# A fitted model's guesses

At the ML-r2SCAN with HSE06 band edges level, the TiCu₂Al/GaSb(110) interface (remark: this method failed a lab check) shows an electron barrier height of 0.19 eV.

At the ML-r2SCAN with HSE06 band edges level, the Mg₂Cu/SiGe(110) interface (remark: this method failed a lab check) shows an electron barrier height of 0.70 eV.